crystal & symmetry & theory & result \\
\hline
Ba$_{5}$Os$_{2}$O$_{10}$ & P6$_{3}$/mmc, hexagonal & ML-r2SCAN meta-GGA & energy offset ΔE to the next same-spin valence band 0.000 eV \\
YTeFe4 & F-43m & ML-r2SCAN meta-GGA & localized surface plasmon resonance quality factor −ε$_{1}$/ε$_{2}$ at 633 nm 0.09 \\